## aluminum containing dissolved nitrogen at 400 kelvin
ML-DFT-r2SCAN results
free energy of grain boundary segregation: -0.41 eV

## gold containing dissolved copper at 450 kelvin
ML-DFT-r2SCAN results
free energy of grain boundary segregation: -0.14 eV

## Sn in Ag at 700 K
ML-DFT-r2SCAN results
free energy of grain boundary segregation: -0.14 eV

## copper containing dissolved technetium at 600 kelvin
ML-DFT-r2SCAN results
free energy of grain boundary segregation: -0.30 eV

## nickel containing dissolved thallium at 750 kelvin
ML-DFT-r2SCAN results
free energy of grain boundary segregation: -0.97 eV

## aluminum containing dissolved iodine at 550 kelvin
ML-DFT-r2SCAN results
free energy of grain boundary segregation: -1.79 eV

## copper containing dissolved iodine at 400 kelvin
ML-DFT-r2SCAN results
free energy of grain boundary segregation: -1.32 eV

## platinum containing dissolved barium at 550 kelvin
ML-DFT-r2SCAN results
free energy of grain boundary segregation: -1.98 eV

## Si in Co at 400 K
ML-DFT-r2SCAN results
free energy of grain boundary segregation: -0.31 eV

## copper containing dissolved chromium at 750 kelvin
ML-DFT-r2SCAN results
free energy of grain boundary segregation: -0.30 eV

## titanium containing dissolved sulfur at 900 kelvin
ML-DFT-r2SCAN results
free energy of grain boundary segregation: -0.47 eV

## tungsten containing dissolved rhenium at 600 kelvin
ML-DFT-r2SCAN results
free energy of grain boundary segregation: -0.57 eV

## tungsten containing dissolved tin at 450 kelvin
ML-DFT-r2SCAN results
free energy of grain boundary segregation: -1.55 eV

## Rh in Ni at 450 K
ML-DFT-r2SCAN results
free energy of grain boundary segregation: -0.26 eV

## palladium containing dissolved antimony at 800 kelvin
ML-DFT-r2SCAN results
free energy of grain boundary segregation: -0.34 eV

## O in Pt at 900 K
ML-DFT-r2SCAN results
free energy of grain boundary segregation: -0.46 eV

## copper containing dissolved iron at 600 kelvin
ML-DFT-r2SCAN results
free energy of grain boundary segregation: -0.15 eV

## silver containing dissolved zirconium at 400 kelvin
ML-DFT-r2SCAN results
free energy of grain boundary segregation: -0.19 eV

## Mg in Pt at 800 K
ML-DFT-r2SCAN results
free energy of grain boundary segregation: 0.05 eV

## La in Mo at 750 K
ML-DFT-r2SCAN results
free energy of grain boundary segregation: -2.14 eV

## Zr in Mo at 500 K
ML-DFT-r2SCAN results
free energy of grain boundary segregation: -0.64 eV

## platinum containing dissolved barium at 650 kelvin
ML-DFT-r2SCAN results
free energy of grain boundary segregation: -1.95 eV

## Cd in Cu at 850 K
ML-DFT-r2SCAN results
free energy of grain boundary segregation: -0.49 eV

## tungsten containing dissolved osmium at 650 kelvin
ML-DFT-r2SCAN results
free energy of grain boundary segregation: -1.23 eV